formula, space group, system, functional, remark, result
YScTl2Se4, "P6_3/m, #176", -, ML-r2SCAN and r2SCAN+rVV10, -, static dielectric constant 24.4
interface between Hf(0001) and Mo2B(101), -, -, ML-r2SCAN+rVV10, this method failed a lab check, work of separation W_sep 4.87 J/m^2
Sr2NiGe5, P2, -, ML-r²SCAN, -, rigidity modulus 36.0 GPa
"C2/m Lu2Si2O7(110) on R-3m RbLaO2(10-11), fit 2", -, -, ML-r2SCAN+rVV10, this method failed a lab check, work of separation W_sep 1.05 J/m^2
Ta2Ti3Al3Ge6Mo4, "Ibam, #72", (011) surface, ML-r²SCAN, -, surface energy γ 1.87 J/m^2
Ca4CTe2O, P2/m, -, ML-r²SCAN, -, rigidity modulus 28.1 GPa
Ba3ScSb3, "P2_1/c, #14", "(001) surface, from the bulk band edges", ML-HSE06, -, ionisation energy 3.36 eV
I4/mmm Dy2O2Te(102)/Pnma Ca2Si(001), -, -, ML-r2SCAN+rVV10, this method failed a lab check, work of separation W_sep 0.99 J/m^2
Zr4GaC2P, "P-6m2, #187", -, ML-r²SCAN, -, estimated energy gap 0.00 eV
TiSb/SiGe(110) contact, -, -, ML-r²SCAN, -, interface energy E_int 0.73 J/m^2
TiSb2O5, "C2/c, #15", (001) surface, ML-r2SCAN+rVV10, -, ionisation energy 5.99 eV
Zr0.8Al0.2O1.9 on a Si substrate, -, -, ML-r2SCAN with hybrid band edges, a learned potential made the glass; this method failed a lab check, conduction band offset (Zr0.8Al0.2O1.9 minus Si) 1.21 eV